Estimates, from a fitted model

Columns: ML-estimated Debye temperature Θ_D [kelvin]; ML-estimated highest phonon frequency [cm^-1]; ML-estimated bulk modulus [GPa]; ML-estimated heat of formation [eV/atom]; ML-estimated linear thermal expansion coefficient [10⁻⁶/K]
TmAgNi4: 333 305 150 -0.30 13
NbCa7C2N9: 440 1833 82 -1.09 12
IrYSb: 256 206 130 -0.96 11
Co2O: 363 467 163 -0.69 12
GdPd0.96Zn0.04Si2: 342 391 118 -0.85 12
Ba0.2K0.8O3Sb: 447 776 104 -2.00 12
Ag2GeSe0.89S2.11: 193 403 51 -0.29 8
Pb3PdZr5: 244 223 111 -0.57 11
Sr2Ti2Bi2O: 205 471 58 -1.34 16
MoSr2N2O10: 310 1427 46.3 -1.60 21
Bi2Fe2Ba: 183 209 50.1 -0.23 16
Cr3Al2C: 456 626 163 -0.18 11
BeTe0.5Se0.5: 379 552 77 -0.69 7.5
RbBi: 111 125 14.9 -0.44 33
Fe0.29Ni0.71: 458 295 181 -0.09 12
HfNbTiCoZr: 261 284 127 -0.20 8